Values estimated by a neural network for real and hypothetical materials (not simulated directly):

Within ML-r²SCAN, Ti3Re on amorphous Al2O3 (remark: a learned potential made the glass; this method failed a lab check) is found to have an effective work function of 3.66 eV.
Within ML-r²SCAN, HfO2 with a crystalline Nb3TaN4 overlayer, with 4.5 interfacial O atoms per nm² (remark: a learned potential made the glass; this method failed a lab check) is found to have an effective work function of 4.76 eV.
Within ML-r²SCAN, HfO2 with a crystalline Mo3VC4 overlayer, with 4.5 interfacial O atoms per nm² (remark: a learned potential made the glass; this method failed a lab check) is found to have an effective work function of 4.30 eV.
Within ML-r²SCAN, OsSn on amorphous ZrO2 with 7 O/nm² between them (remark: a learned potential made the glass; this method failed a lab check) is found to have an effective work function of 4.69 eV.
Within ML-r²SCAN, crystalline MoTiC2 on amorphous Al2O3 (remark: a learned potential made the glass; this method failed a lab check) is found to have an effective work function of 4.17 eV.
crystalline Hf3NbN4 on amorphous Al2O3 with 7 O/nm² between them was studied in ML-r²SCAN (remark: a learned potential made the glass; this method failed a lab check), where its effective work function equals 4.90 eV.
Within ML-r²SCAN, Al2O3 with a RhTi overlayer (remark: a learned potential made the glass; this method failed a lab check) is found to have an effective work function of 4.00 eV.
HfSiO4 with an Ir3Ti overlayer was studied in ML-r²SCAN (remark: a learned potential made the glass; this method failed a lab check), where its effective work function equals 4.71 eV.
Al2O3 with a Nb3Fe overlayer, with 7 interfacial O atoms per nm² was studied in ML-r²SCAN (remark: a learned potential made the glass; this method failed a lab check), where its effective work function equals 4.36 eV.
Within ML-r²SCAN, HfO2 with a largely disordered MgRu overlayer (remark: a learned potential made the glass; this method failed a lab check) is found to have an effective work function of 3.74 eV.
Al2O3 with a largely disordered Au3Al overlayer, with 2 interfacial O atoms per nm² was studied in ML-r²SCAN (remark: a learned potential made the glass; this method failed a lab check), where its effective work function equals 5.00 eV.
crystalline Nb3Au on amorphous Al2O3 was studied in ML-r²SCAN (remark: a learned potential made the glass; this method failed a lab check), where its effective work function equals 4.08 eV.
Al2O3 with a Cd3Ga overlayer, with 4.5 interfacial O atoms per nm² was studied in ML-r²SCAN (remark: a learned potential made the glass; this method failed a lab check), where its effective work function equals 4.87 eV.
Ti3Ta on amorphous ZrO2 was studied in ML-r²SCAN (remark: a learned potential made the glass; this method failed a lab check), where its effective work function equals 3.78 eV.
HfO2 with a largely disordered IrMg overlayer, with 2 interfacial O atoms per nm² was studied in ML-r²SCAN (remark: a learned potential made the glass; this method failed a lab check), where its effective work function equals 4.13 eV.
Within ML-r²SCAN, HfO2 with a largely disordered AuRu overlayer, with 4.5 interfacial O atoms per nm² (remark: a learned potential made the glass; this method failed a lab check) is found to have an effective work function of 5.69 eV.
Within ML-r²SCAN, ZrO2 with a crystalline NiRu overlayer (remark: a learned potential made the glass; this method failed a lab check) is found to have an effective work function of 4.53 eV.
Sb3Si on amorphous ZrO2 was studied in ML-r²SCAN (remark: a learned potential made the glass; this method failed a lab check), where its effective work function equals 4.41 eV.
Within ML-r²SCAN, HfO2 with a RuPt overlayer (remark: a learned potential made the glass; this method failed a lab check) is found to have an effective work function of 4.81 eV.
ZrO2 with a Ta3Sn overlayer was studied in ML-r²SCAN (remark: a learned potential made the glass; this method failed a lab check), where its effective work function equals 4.11 eV.
Within ML-r²SCAN, HfSiO4 with a crystalline Mo3Zn overlayer (remark: a learned potential made the glass; this method failed a lab check) is found to have an effective work function of 4.29 eV.
Within ML-r²SCAN, MoOs on amorphous HfO2 (remark: a learned potential made the glass; this method failed a lab check) is found to have an effective work function of 4.03 eV.
HfO2 with a crystalline SrMg overlayer was studied in ML-r²SCAN (remark: a learned potential made the glass; this method failed a lab check), where its effective work function equals 3.24 eV.
HfO2 with an AlBe overlayer was studied in ML-r²SCAN (remark: a learned potential made the glass; this method failed a lab check), where its effective work function equals 3.46 eV.